None of the values below was calculated or measured; each is a machine-learned estimate of what the named method would yield. Some random noise has been added.

With the ML-estimated HSE06 functional, the pair stabilization energy (energy saved by combining two neutral defects into a neutral complex) for the first-neighbour pair formed by a single Mn interstitial and an interstitial Ru atom in bixbyite In2O3 works out to about 0.97 eV.
Going by ML-estimated r2SCAN, the segregation energy (final minus initial energy as the dopant leaves the semiconductor interior for the best interface site) for substitutional Ga on the Si site at the interface that Si(001) forms with Rh2Ge (remark: an idealized interface) should be -0.61 eV.
Modelling the complex formed when an extra F atom between lattice sites joins a dopant-vacancy complex of composition AsV in silicon (remark: all defects neutral) with ML-estimated HSE06, one finds that the incremental interstitial binding energy is 2.5 eV.
At the ML-estimated r2SCAN level, the segregation energy (energy change on moving the dopant from inside the semiconductor to its most stable interface site) for the Sc interstitial at the buried interface of Ca5Ge3-covered Ge(001) (remark: an idealized interface) is -1.0 eV.
In this work, the interfacial work of separation for W(110)/monazite-type LaPO4(010) with Cl at a dose of 7.0e14 cm^-2 between film and substrate (remark: this method failed a lab check: a work of adhesion's change between two substrates) at the ML-estimated r2SCAN+rVV10 level is 0.23 J/m².
System: the HfGe2/Si(001) heterointerface hosting Mg occupying one Si site (remark: an idealized interface); functional: ML-estimated r2SCAN; segregation energy (best interface site versus semiconductor bulk, negative values favour pile-up): -2.0 eV.
Method: ML-estimated HSE06; property: neutral-pair binding energy (positive when the pair is more stable than its separate neutral parts); structure: one vanadium atom in place of a host Ca atom as a nearest neighbour of Sn substituting for Ca in fluorite CaF2; value: 1.1 eV.
In this work, the defect binding energy (pair and separate parts all uncharged, positive means bound) for the Cu_i defect as a nearest neighbour of a substitutional Mn atom in germanium at the ML-estimated HSE06 level is 1.3 eV.
The segregation energy per atom (most stable interface position minus a position inside the semiconductor) obtained with ML-estimated r2SCAN for a single Hf interstitial at the V3Si/Si(110) interface (remark: an idealized interface) is about -2.5 eV.
We report the ML-estimated r2SCAN film-substrate work of separation (including relaxation, with the impurity remaining on the surface where it is more stable) for ZnO(10-10) (wurtzite structure) coated with Cu(001), with H at an areal density of 9.0 nm^-2 at the boundary (remark: not checked against measurements) as 1.0 J/m2.
